Machine-learned estimates follow: all values approximate what the named method would give, and none is a calculation or measurement. Some random noise has been added.

The value we adopt for the estimated r2SCAN+rVV10 impurity-modified work of separation of the Sr(111)/N-terminated Ta2N(-12-11) stack with 6.9e14 H atoms per square centimetre between the layers (remark: this method has passed no lab check, and failed one on pairs that react) is 1.64 J m⁻².
Property: relaxed separation work (lower of the values for leaving the impurity on the film or on the substrate); system: a film of CuZn(110) on La2O3(0001) with Si at 6.4 atoms per nm² at the interface (remark: not checked against measurements); estimated r²SCAN value: 1.0 J m⁻².
For the relaxed separation energy per unit area of Y(0001) bonded to MgO(001) with S at a dose of 6.8e14 cm^-2 in between (remark: this method failed a lab check: a work of adhesion's change between two substrates), estimated r2SCAN+rVV10 yields 0.76 J m⁻².
For reference, the estimated r²SCAN work of separation (relaxed, with the impurity staying on whichever surface gives the lower energy) for TiAl(101) on BeAl2O4(101) with 6.2 atoms of O per square nanometre between them (remark: not checked against measurements) is 1.5 J m⁻².
In the estimated r2SCAN+rVV10 description of C54-type TiSi2(010) coated with Sn(100), with Si at a dose of 1.3e15 cm^-2 at the boundary (remark: this method has passed no lab check, and failed one on pairs that react), the relaxed separation work (lower of the values for leaving the impurity on the film or on the substrate) is 1.3 J m⁻².
Question: For CaO(110) coated with W(110), with an amount of Zr equivalent to 0.33 ML at the boundary (remark: this method failed a lab check: a work of adhesion's change between two substrates), what is the relaxed work of separation (cost per unit area of detaching the film, with the impurity on the more favourable face) in estimated r2SCAN+rVV10? Answer: 2.5 J m⁻².
The table lists the estimated r2SCAN+rVV10 interfacial work of separation (both surfaces relaxed, impurity retained by the one that binds it more strongly) for CuAu(101) deposited over C impurities at 6.6e14 cm⁻² on SnO2(101) (remark: this method failed a lab check: a work of adhesion's change between two substrates) as 0.6 J m⁻².
Estimated work of adhesion (energy per area to part the interface into relaxed surfaces, leaving the impurity where the energy is lower) for an interface holding 3.3e14 atoms/cm² of B between Pt(001) and tetragonal zirconia-type HfO2(101) (remark: this method failed a lab check: a work of adhesion's change between two substrates) (estimated r2SCAN+rVV10): 1.7 J m⁻².
Within estimated r2SCAN+rVV10, the work of separation after relaxation for W(110) on B-terminated HfB2(0001) with 4.7 atoms of H per square nanometre between them (remark: this method has passed no lab check, and failed one on pairs that react) comes to 4.7 J m⁻².
